formula & space group & case & theory & remark & result \\
\hline
amorphous N0.8Zr0.2O2.4 on 4H-SiC & - & - & ML-r²SCAN with hybrid band edges & a learned potential made the glass; this method failed a lab check & electron tunneling barrier 1.66 eV \\
K₃Ba₃NaAc₃MnO₁₂ & Pna2₁ & - & ML-HSE06 & - & predicted electronic band gap 2.72 eV \\
BaPdS₂ & Cmcm & F atom occupying a S lattice site & ML-r²SCAN+rVV10 with HSE06 band edges & further charges may be stable & (+1/0) thermodynamic transition level above the valence band edge 0.78 eV \\
BiOCl monolayer/PtTe & - & - & ML-r²SCAN+rVV10 & - & unrelaxed interfacial cleavage energy 0.23 J m-2 \\
Co₄Pt₄Cu & C2/m & (001) slab & an ML model of the study of adsorption in HSE06+D4 (starting from r²SCAN's structures) & - & energy change on oxygen adsorption using the HSE06 hybrid functional with Grimme's D4 dispersion 1.61 eV \\
amorphous La52Bi48 oxide & - & - & ML-r²SCAN with HSE06's shift & a learned potential made the glass; this method failed a lab check & predicted Tauc band gap 3.28 eV \\
sodium plumbate (Na₂PbO₃) & C2/c & (111) slab, from the bulk band edges & ML-r²SCAN & - & E_vac − E_VBM 5.42 eV \\
SiO₂(100) (P4₁2₁2)/YP(100) interface & - & - & ML-r²SCAN+rVV10 & this method failed a lab check & interface separation energy 2.01 J m-2 \\